Properties predicted by machine learning.

ML-r2SCAN+rVV10 gives KRbLiInSb$_2$ (Cmce, No. 64) a mean lattice thermal conductivity with one isotope of each element at 300 K by the Boltzmann equation in r2SCAN of 1.51 W/(m K).